Estimates from a network trained on simulations for known or invented materials (not calculations):

1. Ba impurity in Ru at T = 700 K: ML-DFT-r2SCAN grain-boundary segregation free energy ΔG_seg -1.91 eV
2. C2H4N4O3S (P21/c): ML-GW (G0W0 from HSE06) predicted band-gap energy 7.08 eV